Surrogate-model predictions

[surrogate r2SCAN+rVV10] P21/m NbSe3(001) on a Pm-3m CsPbF3(100) substrate (remark: this method failed a lab check: work of separation): work of interfacial separation = 0.4 J/m²
[surrogate r2SCAN+rVV10] Rh(111)/HfC(001) (rock salt type) interface (remark: this method has passed no lab check, and failed one on pairs that react): work of separation (WoS) = 3.8 J/m²
[surrogate r2SCAN+rVV10] Fe(110)/Ta-terminated Ta2N(0001) (ε-Fe2N type) interface (remark: this method has passed no lab check, and failed one on pairs that react): work of separation (WoS) = 5.5 J/m²
[surrogate r2SCAN+rVV10] P63/mmc InGaO3(0001) on a Fm-3m K2PdCl6(111) substrate: work of interfacial separation = 0.4 J/m²
[surrogate r2SCAN+rVV10] Im-3m Ta(100) on a R-3 ScCl3(0001) substrate (remark: this method failed a lab check: work of separation): work of interfacial separation = 0.7 J/m²
[surrogate r2SCAN+rVV10] Fm-3m Al(100) on a R-3m Sr3V2O8(0001) substrate (remark: this method failed a lab check: work of separation): work of interfacial separation = 0.6 J/m²
[surrogate r2SCAN+rVV10] I41md TaAs(001) on a Fm-3m SrO(100) substrate (remark: this method failed a lab check: work of separation): work of interfacial separation = 0.8 J/m²
[surrogate r2SCAN+rVV10] Pm-3m MgPd(111) on P42/mnm CoGa3(111): work of interfacial separation = 3 J/m²